Surrogate-model predictions

| Crystal | Symmetry | Case | Functional | Remark | Result |
|---|---|---|---|---|---|
| monoclinic zirconium dioxide | P21/c | complex formed by a Si-on-Zr substitution and an Al-on-Zr substitution (SiZr–AlZr) | ML-HSE06 hybrid DFT | - | E_bind for (Al_Zr–Si_Zr)× from Al_Zr× + Si_Zr× (energy released on pairing) 0.79 eV |
| hafnon (hafnium orthosilicate) | - | complex formed by Mn in an interstitial position and a Sr-on-Si substitution (Mn_i–Sr_Si) | surrogate HSE06 hybrid DFT | - | E_bind for (Sr_Si–Mn_i)• from Sr_Si′ + Mn_i•• (energy released on pairing) 2.89 eV |
| wurtzite beryllia | - | migration of the La interstitial, +3 charge state | ML-estimated r2SCAN meta-GGA | - | migration barrier 2.56 eV |
| hexagonal La2O3 | P-3m1 | Br on O's site next to Zr on La's site | surrogate HSE06 hybrid DFT | shallow levels aren't counted | transition level ε(+4/+2) measured down from the CBM 4.83 eV |
| orthorhombic nickel monosilicide | - | vacancy-assisted diffusion of substitutional Mg on Si sites | ML-predicted r2SCAN meta-GGA | - | migration barrier 1.84 eV |
| beta-gallium(III) oxide | C2/m | complex formed by interstitial Ga and a Sn-on-Ga substitution (Ga_i–Sn_Ga) | ML-estimated HSE06 hybrid DFT | - | E_bind for (Sn_Ga–Ga_i)× from Sn_Ga• + Ga_i• + 2 e⁻ (energy released on pairing) -0.23 eV |
| rutile titania | P42/mnm | complex formed by Cu in an interstitial position and a Si-on-Ti substitution (Cu_i–Si_Ti) | ML-HSE06 hybrid DFT | - | E_bind for (Si_Ti–Cu_i)•• from Si_Ti× + Cu_i•• (energy released on pairing) 0.38 eV |
| monoclinic HfO2 | P21/c | Al on Hf's site next to interstitial vanadium (V, which isn't a vacancy) | ML-HSE06 hybrid DFT | - | E_bind for neutral defects (energy released on pairing) 4.22 eV |
| zinc-blende gallium antimonide | F-43m | complex formed by a Ca-on-Ga substitution and an Ag-on-Ga substitution (CaGa–AgGa) | ML-estimated HSE06 hybrid DFT | - | E_bind for neutral defects (energy released on pairing) 0.18 eV |
| AlN | P63mc | I migration by the vacancy mechanism, wurtzite, on N's site, paired with a vacancy of N, charge +1 | estimated r2SCAN meta-GGA | - | migration barrier 5.1 eV |
| In2O3 | Ia-3 | Nb migration by the vacancy mechanism, bixbyite, on In's site, paired with a vacancy of In, charge -1 | estimated r2SCAN meta-GGA | - | migration barrier 3.18 eV |
| β-silicon nitride | - | complex formed by a K-on-Si substitution and a Be-on-Si substitution (KSi–BeSi) | ML-HSE06 hybrid DFT | - | E_bind for (Be_Si–K_Si)× from Be_Si′ + K_Si• (energy released on pairing) 2.39 eV |